amorphous Ga33Se30S37 / ML-r2SCAN+D3 (remark: a learned potential made the glass) / predicted gap without tail states 1.94 eV
amorphous Si84Al12Y4 oxynitride with 6% N / ML-hybrid DFT (HSE06) (remark: a learned potential made the glass) / predicted gap with tail states 5.39 eV
amorphous Sb62Ti38 oxide / ML-DFT (r2SCAN) (remark: a learned potential made the glass) / predicted gap with tail states 2.68 eV
melt-quenched amorphous SiScYOx (Si:Sc:Y = 60:23:17) / ML-DFT (r2SCAN) (remark: a learned potential made the glass) / predicted gap with tail states 4.49 eV
melt-quenched amorphous Sc–Se (5 at.% Sc and 95 at.% Se) / ML-hybrid DFT (HSE06) (remark: a learned potential made the glass) / predicted gap without tail states 2.17 eV
amorphous As31Sb13Se56 / ML-r2SCAN+D3 (remark: a learned potential made the glass) / predicted gap without tail states 1.60 eV
melt-quenched amorphous Ga–As–Te (21 at.% Ga, 23 at.% As and 56 at.% Te) / ML-hybrid DFT (HSE06) (remark: a learned potential made the glass) / predicted gap without tail states 1.43 eV
amorphous As46Si7S47 / ML-r2SCAN+D3 (remark: a learned potential made the glass) / predicted gap without tail states 1.94 eV
amorphous Al32La23Mg23Si22 oxide / ML-hybrid DFT (HSE06) (remark: a learned potential made the glass) / predicted gap with tail states 5.38 eV
amorphous Si57Y27Ta16 oxynitride with 36% N / ML-DFT (r2SCAN) (remark: a learned potential made the glass) / predicted gap with tail states 2.88 eV
amorphous Al47Se37Y16 oxide / ML-hybrid DFT (HSE06) (remark: a learned potential made the glass) / predicted gap with tail states 4.81 eV
melt-quenched amorphous scandium tantalum yttrium oxide (Ta/(Sc+Ta+Y) = 0.07, Y/(Sc+Ta+Y) = 0.04) / ML-DFT (r2SCAN) (remark: a learned potential made the glass) / predicted gap with tail states 3.91 eV
melt-quenched amorphous AlSiScOx (Al:Si:Sc = 45:30:25) / ML-DFT (r2SCAN) (remark: a learned potential made the glass) / predicted gap with tail states 4.27 eV
melt-quenched amorphous ScSiMgTiOx (Sc:Si:Mg:Ti = 35:28:26:11) / ML-hybrid DFT (HSE06) (remark: a learned potential made the glass) / predicted gap with tail states 4.75 eV
melt-quenched amorphous Ge–Sb–Te (22 at.% Ge, 12 at.% Sb and 66 at.% Te) / ML-r2SCAN+D3 (remark: a learned potential made the glass) / predicted gap without tail states 0.91 eV
melt-quenched amorphous Ge–As–S (8 at.% Ge, 24 at.% As and 68 at.% S) / ML-hybrid DFT (HSE06) (remark: a learned potential made the glass) / predicted gap without tail states 2.92 eV
amorphous Si97Sr3 oxide / ML-hybrid DFT (HSE06) (remark: a learned potential made the glass) / predicted gap with tail states 5.97 eV
melt-quenched amorphous Y-O-N (N/(N+O) = 0.28) / ML-hybrid DFT (HSE06) (remark: a learned potential made the glass) / predicted gap with tail states 3.22 eV
melt-quenched amorphous Al–Sb–Se (29 at.% Al, 15 at.% Sb and 56 at.% Se) / ML-r2SCAN+D3 (remark: a learned potential made the glass) / predicted gap without tail states 1.97 eV
amorphous Se58La42 oxynitride with 39% N / ML-hybrid DFT (HSE06) (remark: a learned potential made the glass) / predicted gap with tail states 3.45 eV
melt-quenched amorphous La-Si-Ti-O-N (cation ratio La:Si:Ti = 54:39:7, N/(N+O) = 0.4) / ML-DFT (r2SCAN) (remark: a learned potential made the glass) / predicted gap with tail states 2.72 eV
melt-quenched amorphous Ge–Sb–S (23 at.% Ge, 24 at.% Sb and 53 at.% S) / ML-hybrid DFT (HSE06) (remark: a learned potential made the glass) / predicted gap without tail states 2.11 eV
melt-quenched amorphous SiMgAlOx (Si:Mg:Al = 41:34:25) / ML-hybrid DFT (HSE06) (remark: a learned potential made the glass) / predicted gap with tail states 5.36 eV
melt-quenched amorphous silicon barium oxide (Ba/(Si+Ba) = 0.11) / ML-DFT (r2SCAN) (remark: a learned potential made the glass) / predicted gap with tail states 4.40 eV